Estimates, from a fitted model

Quick answer: ZnO₀.₉₅Te₀.₀₅ has a room-temperature ML-estimated band gap of 2.85 eV.